Formula	Space group	Theory	Result
Ni$_{3}$Bi$_{2}$As	No. 36	ML-r2SCAN	Drude plasma frequency 3.4 eV
Sc$_{8}$WCSeSO$_{4}$	No. 35	ML-r2SCAN	Drude plasma frequency 2.1 eV
Y18TcSn6Mo10	P42/mmc	ML-r2SCAN	Drude plasma frequency 2.0 eV
Sr$_{12}$MnIr$_{8}$Pb$_{3}$O$_{36}$	No. 225	ML-r2SCAN	Drude plasma frequency 1.3 eV
CaBe13	Fm-3c	ML-r2SCAN	Drude plasma frequency 3.2 eV
TaLaGeC	P-3m1	an ML model of the bands' velocities (r2SCAN, with PBEsol's spin-orbit correction)	r2SCAN plasma frequency 3.5 eV
Ba$_{5}$Ca$_{35}$Zn$_{7}$Au$_{20}$	No. 1	ML-r2SCAN	Drude plasma frequency 1.7 eV
Sc3Ni4Ge4	R-3m	ML-r2SCAN	Drude plasma frequency 3.2 eV
CaPdBN	P4/nmm	ML-r2SCAN	Drude plasma frequency 2.2 eV
FeH$_{3}$	No. 221	ML-r2SCAN	Drude plasma frequency 5.0 eV
TiAuPtIn	No. 160	ML-r2SCAN	Drude plasma frequency 3.4 eV
Mn$_{5}$V$_{3}$Ni$_{3}$Pt$_{3}$	No. 147	ML-r2SCAN	Drude plasma frequency 2.4 eV
Al$_{3}$In$_{7}$	No. 65	ML-r2SCAN	Drude plasma frequency 8.3 eV
Y$_{2}$GaN	No. 194	ML-r2SCAN	Drude plasma frequency 3.9 eV
Sc$_{4}$PdBa$_{2}$In	No. 166	ML-r2SCAN	Drude plasma frequency 2.0 eV
Sm$_{2}$PdIr$_{3}$Sn$_{4}$	No. 115	ML-r2SCAN	Drude plasma frequency 3.9 eV
GeSb$_{2}$Te$_{5}$	No. 12	ML-r2SCAN+rVV10	Drude plasma frequency 2.1 eV
Np$_{2}$Pt$_{17}$N$_{3}$	No. 166	ML-r2SCAN	Drude plasma frequency 2.8 eV
LaPd$_{4}$Ge$_{2}$	No. 136	ML-r2SCAN	Drude plasma frequency 3.7 eV
Ag$_{5}$LaMg$_{4}$	No. 123	ML-r2SCAN	Drude plasma frequency 5.9 eV
BaNiGe	No. 62	ML-r2SCAN	Drude plasma frequency 1.9 eV
CrNiAs$_{2}$	No. 164	ML-r2SCAN	Drude plasma frequency 3.9 eV
Ti$_{3}$Mn$_{2}$Fe$_{2}$N$_{5}$	No. 140	ML-r2SCAN	Drude plasma frequency 2.7 eV
Zr$_{5}$ZnAl$_{3}$	No. 193	ML-r2SCAN	Drude plasma frequency 2.9 eV
LiAg$_{2}$Cd	No. 59	ML-r2SCAN, from the Fermi surface	average unscreened plasma frequency 7.4 eV
Y$_{8}$IrCoPt$_{2}$	No. 65	ML-r2SCAN	Drude plasma frequency 2.1 eV
Si$_{5}$GaAl$_{6}$	No. 65	ML-r2SCAN	Drude plasma frequency 7.2 eV
La$_{5}$Rh$_{3}$Ga$_{2}$	No. 199	ML-r2SCAN	Drude plasma frequency 1.8 eV
Ba$_{2}$MgGa	No. 38	ML-r2SCAN	Drude plasma frequency 2.2 eV
La3Zn2Ir2O	P63/mmc	ML-r2SCAN	Drude plasma frequency 2.9 eV
CuPdTe$_{3}$	No. 166	ML-r2SCAN+rVV10	Drude plasma frequency 4.6 eV
Ti$_{3}$P$_{2}$S$_{8}$	No. 164	ML-r2SCAN, from the Fermi surface	average unscreened plasma frequency 1.3 eV